Neural-network predictions

With ML-HSE06 with spin–orbit coupling, we obtain for In0.9375Ga0.0625P/GaAs on AlP(001) (remark: this method failed a lab check) a ΔE$_{c}$ (GaAs relative to In$_{0.9375}$Ga$_{0.0625}$P) of 0.3 eV. With ML-r2SCAN meta-GGA, we obtain for amorphous Sr58P42 oxide (remark: a learned potential made the glass) an ε$_{s}$ of 10. Calculations on a Be$_{3}$Hf gate electrode on a-ZrO$_{2}$, interfacial oxygen 7 nm⁻² with ML-r2SCAN meta-GGA (remark: a learned potential made the glass) yield an unrelaxed W$_{sep}$ of 3.3 J/m2. Calculations on a missing Te atom (VTe) in Li$_{4}$Ag$_{2}$Te$_{3}$ (P$\bar{3}$m1) (under the most favorable growth conditions for the defect) with ML-r2SCAN with HSE06 band edges (remark: further charges may be stable) yield an E$_{form}$ (E$_{F}$ at midgap) of 2.0 eV. With ML-r2SCAN with HSE06 band edges, we obtain for 6H-SiC(0001) with a NiSi$_{2}$ overlayer (remark: this method failed a lab check) a Φ$_{Bn}$ of 0.8 eV. Calculations on Zn3Sc2GeO8 (C2/m) with ML-HSE06 hybrid DFT yield an estimated bandgap of 4.1 eV. Calculations on Bi$_{0.5}$La$_{0.5}$AlO$_{3}$/LaAlO$_{3}$ grown on LSAT(001) with an ML model of a dielectric-dependent hybrid with spin–orbit coupling (remark: this method failed a lab check) yield a ΔE$_{c}$ (LaAlO$_{3}$ relative to La$_{0.5}$Bi$_{0.5}$AlO$_{3}$) of 1.1 eV. Calculations on Pb(001) on SiO2(0001) (quartz structure) with ML-r2SCAN+rVV10 (remark: this method failed a lab check) yield an ideal work of separation (W$_{sep}$) of 0.2 J/m2.